Rough figures, taken from calculations and perturbed at random

approximate HSE06 gives the Hf-on-Al substitution paired with the Al vacancy at nearest-neighbour distance in theta-Al2O3 a neutral binding energy of 4.81 eV.
approximate r2SCAN gives mobile interstitial Ti [+4] in HfO2 [P21/c] (monoclinic) a migration barrier (along [1 0 1]) of 2.08 eV.
approximate HSE06 predicts that a complex of Hf at a Si site and substitutional Mg on the Si sublattice in beta-Si3N4 [P63/m] has a binding energy (positive if they attract) (Hf_Si(0) + Mg_Si(-1) → Hf_Si–Mg_Si(-1)) of 0.37 eV.
approximate HSE06 gives Sc on Zr's site next to Ti on Zr's site in monoclinic ZrO2 [P21/c] (remark: the host may rearrange around Sc_Zr–Ti_Zr(+2); the host may rearrange around Sc_Zr(+1)) a defect-pair binding energy for Sc_Zr(+1) + Ti_Zr(+1) → Sc_Zr–Ti_Zr(+2) of -0.04 eV.
approximate HSE06 gives Al on Si's site next to B on Si's site in 3C-SiC a transition level below conduction band (-1/-2) of 0.98 eV.